Estimated by a model fitted to DFT

{"compound": "P4/mbm V3B2(201) on Fm-3m NaCl(100)", "method": "ML-r²SCAN+rVV10", "remark": "this method failed a lab check: work of separation", "work of separation [J/m²]": 0.6}
{"compound": "P-6m2 TaN(10-11) on Cmcm La3TaO7(001)", "method": "ML-r²SCAN+rVV10", "remark": "this method failed a lab check: work of separation", "work of separation [J/m²]": 3}
{"compound": "film of TaGe2(10-11) on As2Te3(001)", "method": "ML-r²SCAN+rVV10", "remark": "this method failed a lab check: work of separation", "work of separation [J/m²]": 1.1}
{"compound": "film of Cu3Au(110) on Ag2O(110)", "method": "ML-r²SCAN+rVV10", "remark": "this method failed a lab check: work of separation", "work of separation [J/m²]": 2.5}
{"compound": "film of V(110) on LaInO3(100)", "method": "ML-r²SCAN+rVV10", "remark": "this method failed a lab check: work of separation", "work of separation [J/m²]": 3.6}
{"compound": "film of SnO2(100) on SiO2(001) (P41212)", "method": "ML-r²SCAN+rVV10", "work of separation [J/m²]": 2}
{"compound": "film of TaB2(10-11) on MgB4(100)", "method": "ML-r²SCAN+rVV10", "remark": "this method failed a lab check: work of separation", "work of separation [J/m²]": 1.7}
{"compound": "film of MgAg(110) on Mo(110)", "method": "ML-r²SCAN+rVV10", "work of separation [J/m²]": 3}
{"compound": "film of CrB(010) on NdHg(100)", "method": "ML-r²SCAN+rVV10", "work of separation [J/m²]": 3.6}
{"compound": "film of NbO(100) on Zn2SnO4(001) [spinel (100)]", "method": "ML-r²SCAN+rVV10", "remark": "this method failed a lab check: work of separation", "work of separation [J/m²]": 3.5}
{"compound": "film of Cd(0001) on YNi2(100)", "method": "ML-r²SCAN+rVV10", "work of separation [J/m²]": 2.2}
{"compound": "film of GaAs(111)B on CaIn2P2(0001)", "method": "ML-r²SCAN+rVV10", "work of separation [J/m²]": 1.6}
{"compound": "film of SrNbO3(100) on Bi(01-12)", "method": "ML-r²SCAN+rVV10", "work of separation [J/m²]": 1.3}
{"compound": "film of Nb3Al2C(110) on SrF2(110)", "method": "ML-r²SCAN+rVV10", "remark": "this method failed a lab check: work of separation", "work of separation [J/m²]": 0.9}
{"compound": "film of YPt3(111) on TaSi2(0001)", "method": "ML-r²SCAN+rVV10", "work of separation [J/m²]": 3.9}
{"compound": "film of Tl2O(0001) on hexagonal GaN(10-10)", "method": "ML-r²SCAN+rVV10", "work of separation [J/m²]": 0.7}
{"compound": "P4/mmm TaRu(110) on Pm-3m YMg(111)", "method": "ML-r²SCAN+rVV10", "work of separation [J/m²]": 2.9}
{"compound": "film of SrAl4O7(100) on AlO2H(100)", "method": "ML-r²SCAN+rVV10", "work of separation [J/m²]": 0.6}
{"compound": "film of CaAg(001) on hexagonal YSi2(10-10)", "method": "ML-r²SCAN+rVV10", "work of separation [J/m²]": 1.8}
{"compound": "W(110)/C49-type HfSi2(111) stack", "method": "ML-r²SCAN+rVV10", "remark": "this method has passed no lab check, and failed one on pairs that react", "work of separation [J/m²]": 4.4}
{"compound": "film of Zr(0001) on YGe(010)", "method": "ML-r²SCAN+rVV10", "work of separation [J/m²]": 3.2}
{"compound": "film of K2S3(010) on NiSi3P4(100)", "method": "ML-r²SCAN+rVV10", "work of separation [J/m²]": 1}
{"compound": "film of Sc3InN(110) on TiGa3(101)", "method": "ML-r²SCAN+rVV10", "work of separation [J/m²]": 2.4}
{"compound": "K(110)/matlockite-type BiOCl(001) stack", "method": "ML-r²SCAN+rVV10", "remark": "this method failed a lab check: a work of adhesion's change between two substrates", "work of separation [J/m²]": 0.7}